Machine-learning estimates, not calculations

P-62m TaN(10-10)/I4/m Nb21S8(110) | surrogate r2SCAN+rVV10 | ideal work of separation: 4.72 J m-2
I4/mcm CuAl2(211) on Pm-3m ScPt3(111) | surrogate r2SCAN+rVV10 | ideal work of separation: 3.77 J m-2
In(101) on Ta-ended Ta2AlC(0001) (211 MAX structure) | surrogate r2SCAN+rVV10 (remark: this method has passed no lab check, and failed one on pairs that react) | ideal work of separation: 3.12 J m-2
Pm-3m TiRe(110)/I4/mmm MoSi2(101) | surrogate r2SCAN+rVV10 | ideal work of separation: 4.92 J m-2
F-43m BeTe(110)/I-42d CuInSe2(110) | surrogate r2SCAN+rVV10 | ideal work of separation: 1.13 J m-2
R3m BaTiO3(11-20)/P4_2/mnm GeO2(110) | surrogate r2SCAN+rVV10 | ideal work of separation: 0.9 J m-2
P6_3/mmc Cd(10-10)/F-43m SiC(111)A | surrogate r2SCAN+rVV10 (remark: this method failed a lab check: work of separation) | ideal work of separation: 2.12 J m-2
Fd-3m Bi2Ir2O7(111) on Pm-3m NiAl(111) | surrogate r2SCAN+rVV10 | ideal work of separation: 3.12 J m-2
Pb(001) on Sr-ended SrSnO3(010) (orthorhombic perovskite structure) | surrogate r2SCAN+rVV10 (remark: this method failed a lab check: a work of adhesion's change between two substrates) | ideal work of separation: 0.48 J m-2
P4132 Ta3Al2C(100) on Pnma Co2Si(001) | surrogate r2SCAN+rVV10 | ideal work of separation: 4.21 J m-2
I4/mmm HfH2(101)/P4/mmm MnPt(001) | surrogate r2SCAN+rVV10 | ideal work of separation: 3.15 J m-2
Pm-3m NdZn(111)/P6_3/mmc Sr(0001) | surrogate r2SCAN+rVV10 | ideal work of separation: 1.44 J m-2
Fm-3m NbC(100) on P63/mmc Re(10-10) | surrogate r2SCAN+rVV10 | ideal work of separation: 3.68 J m-2
Pm-3m Ni3Si(110)/R-3 ZnPtF6(01-12) | surrogate r2SCAN+rVV10 (remark: this method failed a lab check: work of separation) | ideal work of separation: 1.47 J m-2
Cu3Au(111) on scheelite-structured CaWO4(001) | surrogate r2SCAN+rVV10 (remark: this method failed a lab check: a work of adhesion's change between two substrates) | ideal work of separation: 0.46 J m-2
P6_3/mmc Mg(10-11)/P6_3/mmc Zr(10-11) | surrogate r2SCAN+rVV10 | ideal work of separation: 2.45 J m-2